Estimated by a model fitted to DFT

{"formula": "tetragonal Ca4Sb2O(001) with a cubic TiC(100) overlayer", "xc": "ML-predicted r²SCAN+rVV10", "remark": "this method failed a lab check: work of separation", "ideal work of separation [J/m^2]": 0.69}
{"formula": "orthorhombic CaTi2O4(001) with an orthorhombic ZrSi(001) overlayer", "xc": "ML-predicted r²SCAN+rVV10", "ideal work of separation [J/m^2]": 1.66}
{"formula": "cubic Nb3Ge(111) with a C40 TaGe2(0001) overlayer", "xc": "ML-predicted r²SCAN+rVV10", "ideal work of separation [J/m^2]": 3.6}
{"formula": "rhombohedral KLaS2(10-14) with a cubic CdS(110) overlayer", "xc": "ML-predicted r²SCAN+rVV10", "ideal work of separation [J/m^2]": 0.67}
{"formula": "rhombohedral Ni3Se2(10-11) with an α2-Ti3Al(0001) overlayer", "xc": "ML-predicted r²SCAN+rVV10", "ideal work of separation [J/m^2]": 2.98}
{"formula": "Fm-3m Co2FeSi(100) on I41/amd Mo2N(001)", "xc": "ML-predicted r²SCAN+rVV10", "ideal work of separation [J/m^2]": 4.1}
{"formula": "tetragonal Cu2HgSiTe4(001) with a tetragonal TiAl3(001) overlayer", "xc": "ML-predicted r²SCAN+rVV10", "remark": "this method failed a lab check: work of separation", "ideal work of separation [J/m^2]": 1.84}
{"formula": "L12 NbIr3(100) with a delafossite PtCoO2(01-12) overlayer", "xc": "ML-predicted r²SCAN+rVV10", "ideal work of separation [J/m^2]": 3.72}
{"formula": "Ruddlesden-Popper Ba2ZrS4(001) with a hexagonal Nb3Se4(11-20) overlayer", "xc": "ML-predicted r²SCAN+rVV10", "remark": "this method failed a lab check: work of separation", "ideal work of separation [J/m^2]": 0.51}
{"formula": "α-Ta(110) with an orthorhombic NiGe(101) overlayer", "xc": "ML-predicted r²SCAN+rVV10", "ideal work of separation [J/m^2]": 4.24}
{"formula": "B1 NaI(110) with a cubic AlAs(110) overlayer", "xc": "ML-predicted r²SCAN+rVV10", "ideal work of separation [J/m^2]": 0.26}
{"formula": "defect chalcopyrite ZnAl2Te4(100) with an orthorhombic FeAl3Si2(001) overlayer", "xc": "ML-predicted r²SCAN+rVV10", "remark": "this method failed a lab check: work of separation", "ideal work of separation [J/m^2]": 1.11}